ML-DFT-r2SCAN gives Na<sub>2</sub>LiNAl<sub>4</sub>Si<sub>2</sub> (space group I4/mmm, no. 139) a B<sub>0</sub> of 50 GPa.
ML-DFT-r2SCAN gives BiInMoO6 (space group P-31c) (remark: without LO-TO splitting) a highest phonon wavenumber at q = 0 (without LO–TO splitting) of 723 1/cm.
ML-r2SCAN+rVV10 with HSE06 band edges predicts that HgCdTe<sub>2</sub>(100) [zincblende (110)] deposited on RbTmS<sub>2</sub>(10-14) (remark: 4f levels left out) has a valence band lineup (HgCdTe<sub>2</sub> measured from RbTmS<sub>2</sub>) of 1.0 eV.
ML-r2SCAN with HSE06's shift gives amorphous Ni71Nb20Si9 oxide (remark: a learned potential made the glass; this method failed a lab check) a predicted optical band gap E<sub>g</sub> from the Tauc plot of 4.1 eV.